Surrogate-model predictions

Within ML-r2SCAN+rVV10, monoclinic Ta2O5 (110) on a NaCl-type LuN (100) substrate is found to have a W_sep of 1.37 J/m².